Properties predicted by machine learning for known or invented materials

Sc3SiC [Cmcm] | ML-DFT-r2SCAN | lowest plasma frequency ωp 1.16 eV
MgFe2Zn3 [Immm] | ML-DFT-r2SCAN | lowest plasma frequency ωp 3.49 eV
Pd5Co6Zn [Immm] | ML-DFT-r2SCAN | lowest plasma frequency ωp 5.02 eV
Al6Ag8Au16SO2 [C2/m] | ML-DFT-r2SCAN | lowest plasma frequency ωp 3.30 eV
CaRu2InGa [I4mm] | ML-DFT-r2SCAN | lowest plasma frequency ωp 1.94 eV
LuTiAl [P3m1] | ML-DFT-r2SCAN | lowest plasma frequency ωp 1.80 eV
LaThFe6 [P41] | ML-DFT-r2SCAN | lowest plasma frequency ωp 2.13 eV
Ba2SrGa [P4/mmm] | ML-DFT-r2SCAN | lowest plasma frequency ωp 2.02 eV
Ni2Ge2TeRh [R-3m] | ML-DFT-r2SCAN | lowest plasma frequency ωp 3.18 eV
Sc2W4Al3C3 [C2/c] | ML-DFT-r2SCAN | lowest plasma frequency ωp 1.93 eV
Pd6Pt2BP [R-3] | ML-DFT-r2SCAN | lowest plasma frequency ωp 3.32 eV
Ba2Au3Sn4Bi [P-4m2] | ML-DFT-r2SCAN | lowest plasma frequency ωp 1.69 eV
Ti3V3Ag2 [R32] | ML-DFT-r2SCAN | lowest plasma frequency ωp 1.66 eV
CaRhZnGe [Cmc21] | ML-DFT-r2SCAN | lowest plasma frequency ωp 2.29 eV
SrSnC [P21/m] | ML-r2SCAN+rVV10 | lowest plasma frequency ωp 1.31 eV
ZnNi2PtC [P4/mmm] | ML-DFT-r2SCAN | lowest plasma frequency ωp 2.92 eV